ML estimates for materials that may not exist (not simulated directly)

Ca2 P2 Rh3 (space group C2/m, no. 12); ML-DFT (r2SCAN); formation energy per atom -0.95 eV per atom
Cr1 Mo1 Rh6 (space group P4/mmm, no. 123); ML-DFT (r2SCAN); formation energy per atom -0.20 eV per atom
Au6 Nb1 Ti1 (space group C2/m, no. 12); ML-DFT (r2SCAN); formation energy per atom -0.21 eV per atom
Bi1 Ga1 Na1 (space group P4/nmm, no. 129); ML-r2SCAN+rVV10; formation energy per atom -0.17 eV per atom